{"compound": "Sc3Si5/4H-SiC(000-1)", "method": "ML-r2SCAN meta-GGA", "interface energy [J/m²]": 1.30}
{"compound": "Mo3Ga/InAlAs2(001)", "method": "ML-r2SCAN meta-GGA", "interface energy [J/m²]": 1.36}
{"compound": "Hf2Ni on Ge(001)", "method": "ML-r2SCAN meta-GGA", "interface energy [J/m²]": 0.00}
{"compound": "NiSb2/AlSb(001)", "method": "ML-r2SCAN meta-GGA", "interface energy [J/m²]": 0.77}
{"compound": "NbGa3 on InAs(001)", "method": "ML-r2SCAN meta-GGA", "interface energy [J/m²]": 1.08}
{"compound": "ZrGe2/O-terminated diamond(110)", "method": "ML-r2SCAN meta-GGA", "interface energy [J/m²]": -2.77}
{"compound": "RhPb2 on ZnSe(001)", "method": "ML-r2SCAN meta-GGA", "interface energy [J/m²]": 0.52}
{"compound": "VB/CdSe(10-10)", "method": "ML-r2SCAN meta-GGA", "interface energy [J/m²]": 2.03}
{"compound": "PdPb2/SiGe(110)", "method": "ML-r2SCAN meta-GGA", "interface energy [J/m²]": 0.60}
{"compound": "AuAl2/Si(001), with Ba segregated at the interface", "method": "ML-r2SCAN meta-GGA", "interface energy [J/m²]": 0.90}
{"compound": "V3Rh/c-BN(001)", "method": "ML-r2SCAN meta-GGA", "interface energy [J/m²]": 3.47}
{"compound": "Pd2Ge/4H-SiC(000-1)", "method": "ML-r2SCAN meta-GGA", "interface energy [J/m²]": 1.54}
{"compound": "Zr on AlGaN2(0001)", "method": "ML-r2SCAN meta-GGA", "interface energy [J/m²]": -2.94}
{"compound": "Ga on GaSb(001)", "method": "ML-r2SCAN meta-GGA", "interface energy [J/m²]": 0.60}
{"compound": "LaS on BP(110)", "method": "ML-r2SCAN meta-GGA", "interface energy [J/m²]": 1.43}
{"compound": "Ni5Ga3/4H-SiC(0001)", "method": "ML-r2SCAN meta-GGA", "interface energy [J/m²]": 1.45}
{"compound": "ScB12/Si(001)", "method": "ML-r2SCAN meta-GGA", "interface energy [J/m²]": 1.49}
{"compound": "RuSb on O-terminated diamond(001)", "method": "ML-r2SCAN meta-GGA", "interface energy [J/m²]": -1.19}
{"compound": "NiBi2/Ga2AsP(110)", "method": "ML-r2SCAN meta-GGA", "interface energy [J/m²]": 0.59}
{"compound": "Zr3In/ZnSe(001)", "method": "ML-r2SCAN meta-GGA", "interface energy [J/m²]": -0.40}
{"compound": "Y2In on AlGaAs2(001)", "method": "ML-r2SCAN meta-GGA", "interface energy [J/m²]": -1.43}
{"compound": "TiN/CdS(0001)", "method": "ML-r2SCAN meta-GGA", "interface energy [J/m²]": 0.86}
{"compound": "Zr3In/4H-SiC(0001)", "method": "ML-r2SCAN meta-GGA", "interface energy [J/m²]": 0.54}
{"compound": "PtGe2/Cd2SeTe(001)", "method": "ML-r2SCAN meta-GGA", "interface energy [J/m²]": 0.73}